ML estimates for materials that may not exist:

ML-r²SCAN predicts that Ga2P3O9F3 (space group P63/m) has an electron density of states mass of 0.6 m_e.
ML-r²SCAN gives Mg3CrIn3Ge2 (space group P-62m) a lowest plasma frequency of 3.4 eV.